Neural-network predictions for known or invented materials (not calculations).

HfNi on amorphous ZrO2
functional: ML-r2SCAN
remark: a learned potential made the glass; this method failed a lab check
effective work function: 3.73 eV

IrBaLiF6 [P2_1/c]
functional: ML-r2SCAN
electronic permittivity: 2.54

Zr3Sr2O8 [Cmm2]
functional: ML-HSE06
predicted band gap: 5.29 eV

Mg2SiO4(100) (olivine type)/Mg(0001) interface
functional: ML-r2SCAN+rVV10 with HSE06 band edges
electron barrier: 2.28 eV